Machine-learning estimates, not calculations

With ML-estimated HSE06, we obtain for one La atom in place of a host Hf atom with an interstitial Cr atom as its nearest neighbour in m-HfO2 a binding energy (positive if they attract) (La_Hf(-1) + Cr_i(-2) → La_Hf–Cr_i(-3)) of -0.05 eV.
With ML-estimated HSE06, we obtain for Pt on C's site next to interstitial O in 4H-SiC an association energy for Pt_C(+1) + O_i(0) → Pt_C–O_i(+1) of 1.43 eV.
With estimated HSE06, we obtain for the Cd_Hf-Ga_Zr complex in HfZrO4 in Pc (an ordered alloy) a Fermi-level-dependent binding energy at the conduction band's bottom of -0.54 eV.